Estimated by a model fitted to DFT

- hexagonal molybdenum phosphide (101̄1) with a hexagonal dysprosium (0001) overlayer: ML-predicted r2SCAN+rVV10 interfacial work of separation 3.72 J m⁻²
- Pm-3n Mo3Ge(100) on Pm-3n V3Ge(110): ML-predicted r2SCAN+rVV10 interfacial work of separation 5.41 J m⁻²
- body-centered cubic tantalum (111) with a tetragonal CoPt (100) overlayer: ML-predicted r2SCAN+rVV10 interfacial work of separation 5.24 J m⁻²
- P63/mmc Hf(10-10) on R-3m CaGa2As2(10-14): ML-predicted r2SCAN+rVV10 (remark: this method failed a lab check: work of separation) interfacial work of separation 2.44 J m⁻²
- γ-Ni (110) with a cubic nickel monoaluminide (110) overlayer: ML-predicted r2SCAN+rVV10 interfacial work of separation 3.87 J m⁻²
- orthorhombic iridium monosilicide (101) with an orthorhombic zirconium monosilicide (010) overlayer: ML-predicted r2SCAN+rVV10 interfacial work of separation 2.91 J m⁻²
- Im-3m Na(111) on Pnnm Ti2Se(010): ML-predicted r2SCAN+rVV10 interfacial work of separation 1 J m⁻²
- rhombohedral sodium nitrate (0001) with a rhombohedral SrSn₂As₂ (0001) overlayer: ML-predicted r2SCAN+rVV10 (remark: this method failed a lab check: work of separation) interfacial work of separation 0.22 J m⁻²
- tetragonal Ta₃B₂ (111) with a hexagonal Ti₂AlC (0001) overlayer: ML-predicted r2SCAN+rVV10 interfacial work of separation 4.78 J m⁻²
- orthorhombic Si₂CN₄ (100) with a hexagonal cobalt (101̄1) overlayer: ML-predicted r2SCAN+rVV10 (remark: this method failed a lab check: work of separation) interfacial work of separation 2.02 J m⁻²
- inverse perovskite Ti₃AlN (110) with a cubic LaRh₂ (100) overlayer: ML-predicted r2SCAN+rVV10 interfacial work of separation 4.1 J m⁻²
- Fm-3m Cu(110) on P6/mmm NbAu2(10-10): ML-predicted r2SCAN+rVV10 interfacial work of separation 3.81 J m⁻²
- ε-GaSe (0001) with an ilmenite-type calcium stannate (0001) overlayer: ML-predicted r2SCAN+rVV10 interfacial work of separation 0.32 J m⁻²
- tetragonal Y₂BiO₂ (101) with a tetragonal niobium arsenide (103) overlayer: ML-predicted r2SCAN+rVV10 interfacial work of separation 0.97 J m⁻²
- body-centered cubic niobium (110) with a monoclinic Nb₆C₅ (021) overlayer: ML-predicted r2SCAN+rVV10 interfacial work of separation 4.17 J m⁻²
- hexagonal ruthenium (0001) with a cubic lanthanum (100) overlayer: ML-predicted r2SCAN+rVV10 interfacial work of separation 3.57 J m⁻²
- I-4 Ni3P(100) on Fm-3m LaMg3(110): ML-predicted r2SCAN+rVV10 interfacial work of separation 2.95 J m⁻²
- orthorhombic Sr₂Sn (001) with a face-centered cubic palladium (100) overlayer: ML-predicted r2SCAN+rVV10 (remark: this method failed a lab check: work of separation) interfacial work of separation 2.78 J m⁻²
- hexagonal titanium diboride (101̄2) with a face-centered cubic palladium (100) overlayer: ML-predicted r2SCAN+rVV10 interfacial work of separation 4.67 J m⁻²
- face-centered cubic gold (111) with a hexagonal Mo₂GaC (0001) overlayer: ML-predicted r2SCAN+rVV10 interfacial work of separation 3.72 J m⁻²
- orthorhombic V₆Si₅ (010) with a tetragonal indium bismuthide (102) overlayer: ML-predicted r2SCAN+rVV10 interfacial work of separation 1.57 J m⁻²
- cubic YPd₃ (111) with a CuAu-type NbIr (101) overlayer: ML-predicted r2SCAN+rVV10 interfacial work of separation 4.06 J m⁻²
- CuPd (110)/yttrium diboride (101̄1): ML-predicted r2SCAN+rVV10 (remark: this method has passed no lab check, and failed one on pairs that react) interfacial work of separation 3.29 J m⁻²
- α-CaF₂ (110) with an orthorhombic calcium stannate (001) overlayer: ML-predicted r2SCAN+rVV10 interfacial work of separation 1.07 J m⁻²